Calculated results with some random noise added

Task: estimate the approximate r2SCAN result for interstitial H in charge state +1 in TiO2 (rutile) (remark: The test that the top is a first-order saddle didn't settle).
Answer: migration enthalpy (along [0 0 1]) 0.68 eV

Task: estimate the approximate r2SCAN result for Br_i(+1) in ZnO (wurtzite) (remark: In r2SCAN a form with the displaced host atom further from the guest, or the host further rearranged, lies up to 0.2 eV below the lowest compact form).
Answer: rate-limiting migration barrier (within the (0 0 1) plane) 0.07 eV

Q: What does approximate r2SCAN give for In_Ge bound to a nearest-neighbour Ge vacancy in the -5 charge state in rutile GeO2 (remark: The guest and the vacancy have formal charges of one sign, so they may repel, and be kept together only by the definition)?
A: The migration enthalpy (along [1 -1 0]) is 2.65 eV.

Task: estimate the approximate r2SCAN result for the +1 state of mobile interstitial Mo in Ge (diamond-cubic, unpaired electrons: 1) (remark: The search reached its limit of time before it had tried every likely hop, so a lower path is likelier than usual; The program warned of excitonic_instability at the lowest form or on the highest hop, so an electronic state may not be the lowest; If the spin changes on the way, to 3 unpaired electrons, the barrier in r2SCAN could be as low as 0.68 eV; If the spin changes on the way, to 5 unpaired electrons, the barrier in r2SCAN in the smaller cell could be as low as 0.83 eV).
Answer: long-range migration barrier (in all three dimensions) 0.73 eV

Q: What does approximate r2SCAN give for Cu on interstitial sites, q = +1 in silicon?
A: The migration enthalpy (in all three dimensions) is 0.85 eV.

Task: estimate the approximate r2SCAN result for Ag_int in the +1 charge state in HfZrO4 (Pc) (ordered ferroelectric).
Answer: long-range migration barrier (along [1 0 0]) 0.73 eV

Q: What does approximate r2SCAN give for mobile interstitial K, q = +1 in Si3N4 (β-phase)?
A: The migration enthalpy (along [0 0 1]) is 0.19 eV.

Q: What does approximate r2SCAN give for the -5 state of Y on Sn moving with a neighbouring V_Sn in rutile SnO2 (remark: r2SCAN's barrier changed by -0.40 eV from the smaller supercell to the larger, so it may not be converged in the cell's size; The guest and the vacancy have formal charges of one sign, so they may repel, and be kept together only by the definition)?
A: The migration enthalpy (in all three dimensions) is 2.29 eV.

Task: estimate the approximate HSE06 result for Ag interstitial, q = +1 in zinc-blende CdTe.
Answer: rate-limiting migration barrier (in all three dimensions) 0.02 eV

Task: estimate the approximate HSE06 result for Cl interstitial carrying total charge -1 in BeO (P63mc) (wurtzite).
Answer: migration barrier (in all three dimensions) 1.7 eV

Q: What does approximate r2SCAN give for Ti migration by the vacancy mechanism in Y2O3 (Ia-3) (bixbyite, on Y's site, paired with a vacancy of Y, charge -2)?
A: The activation energy for migration (in all three dimensions) is 2.25 eV.

Task: estimate the approximate HSE06 result for interstitial Cl with charge -1 in ZrSiO4 (I41/amd) (zircon-type) (remark: In r2SCAN a form with the displaced host atom further from the guest, or the host further rearranged, lies up to 0.5 eV below the lowest compact form).
Answer: hopping barrier for long-range diffusion (along [0 0 1]) 0.04 eV

Task: estimate the approximate r2SCAN result for Cl substituting O and migrating via a O vacancy, q = +1 in litharge-type SnO.
Answer: migration energy (within the (0 0 1) plane) 1.25 eV

Q: What does approximate HSE06 give for Ge migration by the interstitial mechanism in InP (F-43m) (zinc-blende, charge +2)?
A: The activation energy for migration (in all three dimensions) is 1.23 eV.

Task: estimate the approximate r2SCAN result for Hf migration by the vacancy mechanism in GaP (F-43m) (zinc-blende, on Ga's site, paired with a vacancy of Ga, charge -2).
Answer: energy barrier for diffusion (excluding formation) (in all three dimensions) 2.07 eV

Task: estimate the approximate r2SCAN result for the interstitial Au atom carrying total charge +1 in YOF (R-3m) (rhombohedral).
Answer: energy barrier for diffusion (excluding formation) (within the (0 0 1) plane) 1.82 eV